Neural-network predictions for known or invented materials (not simulated directly):

Tl6Re3Br10Cl5F3 (space group P21) | ML-HSE06 | estimated band gap 2.20 eV
Cs2Cr2USe6 (space group C2/m, No. 12) | ML-HSE06 | estimated band gap 1.48 eV
AgIrSb (space group P4/nmm, No. 129) | ML-HSE06 | estimated band gap 0.00 eV
CaSbF5 (space group C2/c) | ML-HSE06 | estimated band gap 5.96 eV
Co8Pd10RhSe8S8 (space group Cmcm, No. 63) | ML-HSE06 | estimated band gap 0.00 eV
AgNbTeO6 (space group R3) | ML-HSE06 | estimated band gap 2.52 eV
Y3ScO6 (space group P21212, No. 18) | ML-evGW0 | estimated band gap 6.72 eV
Rb8NpS6 (space group R-3, No. 148) | ML-HSE06 | estimated band gap 2.40 eV
Na4HgSb2 (space group R-3m, No. 166) | an ML model of an optimally tuned hybrid with spin-orbit coupling | estimated band gap 1.49 eV
AsPtTe2 (space group P3m1, No. 156) | ML-HSE06 | estimated band gap 0.00 eV
Na4CaMg3Se6 (space group P21/c, No. 14) | ML-HSE06 | estimated band gap 3.29 eV
Rb3Ti3Cd6As8 (space group R-3, No. 148) | ML-HSE06 | estimated band gap 0.44 eV